# Estimates from a network trained on simulations for possibly hypothetical materials (not simulated directly)

C16H14BN6Tl in P21 by ML-r2SCAN+rVV10 => hole effective mass m_h* 7.9 m0
Ca2Al2Ge2Te in P63/mmc by ML-r2SCAN+rVV10 => hole effective mass m_h* 0.303 m0
Fe3Mn2Na10S20Sn5 in I222 by ML-DFT-r2SCAN => hole effective mass m_h* 16.6 m0
Si10H8B2N4F4 in C2/m by ML-r2SCAN+rVV10 => hole effective mass m_h* 1.28 m0
CaCr2S4 in Imma by ML-DFT-r2SCAN => hole effective mass m_h* 1.81 m0
Li6LaAs3 in P2/c by ML-r2SCAN+rVV10 => hole effective mass m_h* 0.53 m0
Ca5Ga2O17Po3Sr3 in P-1 by ML-DFT-r2SCAN => hole effective mass m_h* 1.53 m0
La2O6SnSr in R-3 by ML-DFT-r2SCAN => hole effective mass m_h* 1.89 m0
CaVSbO6 in Cc by ML-r2SCAN+U => hole effective mass m_h* 5.8 m0
Be4KNb13O39Pt2 in P1 by ML-DFT-r2SCAN => hole effective mass m_h* 13.2 m0
HfSeS in R3m by ML-r2SCAN+rVV10 => hole effective mass m_h* 0.52 m0
C4H13Cl2N5O2 in C2/c by ML-r2SCAN+rVV10 => hole effective mass m_h* 8.5 m0
IrSbSe in Pm by ML-DFT-r2SCAN => hole effective mass m_h* 0.45 m0
CdNiF6 in Cmm2 by ML-r2SCAN+U => hole effective mass m_h* 4.9 m0
F6SnTi in C2 by ML-DFT-r2SCAN => hole effective mass m_h* 1.44 m0
F8FeSr2 in P-1 by ML-DFT-r2SCAN => hole effective mass m_h* 8.3 m0